compound, space group, case, method, result
BaLaCuSe2O, Pna21, -, ML-r2SCAN+rVV10 shifted to the HSE06 gap, direct-transition absorption onset at α = 10 × 10⁴ cm⁻¹ 3.34 eV
Y2OsPd, P4/mmm, -, ML-r2SCAN, C12 72 GPa
Ti5Nb3Cr8Sn2Mo2, P4/mmm, -, ML-r2SCAN, light transmittance τ_v of a 10 nm layer 15.8 %
Rb2SnRuI2O12, C2, "(201) surface, from the bulk band edges", ML-HSE06, conduction band minimum below the vacuum level 4.33 eV